Compound & Symmetry & Functional & Result \\
\hline
Sr$_2$CaS$_3$ & Immm, #71 & ML-r2SCAN+rVV10 & electron effective mass 0.42 electron masses \\
CaAl$_2$Sn$_2$ & P4/nmm, #129 & ML-PBEsol with spin–orbit coupling & phonon-limited resistivity at 300 K 26.0 μΩ cm \\